crystalline NbTiC2/a-HfO2 interface, with 2 interfacial O atoms per nm² / ML-DFT-r2SCAN (remark: a learned potential made the glass) / W_sep (unrelaxed) 3.13 J m-2
Mo3Rh/a-Al2O3 interface / ML-DFT-r2SCAN (remark: a learned potential made the glass) / W_sep (unrelaxed) 2.18 J m-2
crystalline Ni3Sc/a-ZrO2 interface, with 7 interfacial O atoms per nm² / ML-DFT-r2SCAN (remark: a learned potential made the glass) / W_sep (unrelaxed) 3.97 J m-2
Pt3Ta/a-HfSiO4 interface / ML-DFT-r2SCAN (remark: a learned potential made the glass) / W_sep (unrelaxed) 1.09 J m-2